Rough figures, taken from calculations and perturbed at random.

The short answer is that the approximate r²SCAN+rVV10 with HSE06 band edges conduction-band offset (Sb2Te3 minus Ge4As2Te7) for a Sb2Te3(0001)/Ge4As2Te7(0001) stack is 0.1 eV.
Q: What is the approximate r²SCAN+rVV10 with HSE06 band edges conduction-band offset (InGa3N4 minus TiO2) for an InGa3N4(010) [wurtzite (11-20)]/TiO2(112) (I41/amd) stack? A: about 0.23 eV.
As for a Te2O5(100)/BaMg2As2(0001) stack, the conduction-band offset (Te2O5 minus BaMg2As2) with approximate r²SCAN+rVV10 with HSE06 band edges comes out at about -0.9 eV.
The approximate r²SCAN+rVV10 with HSE06 band edges data give the conduction-band offset (HfO2 minus BeAl2O4) for a HfO2(010) (Pbca)/BeAl2O4(101) stack as about -2.1 eV.
Q: What is the approximate r²SCAN+rVV10 with HSE06 band edges conduction-band offset (Ba3TiS5 minus AgAlSe2) for a Ba3TiS5(001)/AgAlSe2(101) stack? A: 0.47 eV.
The table lists the approximate r²SCAN+rVV10 with HSE06 band edges conduction-band offset (SiS2 minus SrMoO4) for Ibam SiS2(010) on I41/a SrMoO4(001) as about -0.12 eV.
For the conduction-band offset (V2O5 minus La2O2Te) for a V2O5(001)/La2O2Te(101) stack, the approximate r²SCAN+rVV10 with HSE06 band edges value is about -2.05 eV.
Checked the approximate r²SCAN+rVV10 with HSE06 band edges conduction-band offset (CdSe minus YTaO4) for a hexagonal CdSe(11-20)/YTaO4(010) stack and got -1.6 eV.
Property: conduction-band offset (SnSe minus BaNiF6); system: a SnSe(100) (Pnma)/BaNiF6(11-20) stack; approximate r²SCAN+rVV10 with HSE06 band edges value: about 0.42 eV.
Approximate r²SCAN+rVV10 with HSE06 band edges predicts the conduction-band offset (SiC minus ZrO2) for a SiC(111)B (F-43m)/cubic ZrO2(111) stack to be -0.72 eV.
Approximate r²SCAN+rVV10 with HSE06 band edges | a CdP2(100)/cubic ZrO2(110) stack | conduction-band offset (CdP2 minus ZrO2) | about -0.8 eV
Density functional theory with approximate r²SCAN+rVV10 with HSE06 band edges puts the conduction-band offset (BaGeF6 minus Na4OI2) for a BaGeF6(10-10)/Na4OI2(001) stack at about -0.57 eV.
